ML estimates for materials that may not exist (not simulated directly)

Fd-3m C(100)/R-3c FeBO$_{3}$(10-14) heterojunction by ML-r2SCAN+rVV10 with HSE06 band edges => valence band offset E$_{v}$(C) − E$_{v}$(FeBO$_{3}$) 1.7 eV
LaSe on AlSb(001) by ML-r2SCAN with HSE06 band edges (remark: this method failed a lab check) => electron Schottky barrier 1.1 eV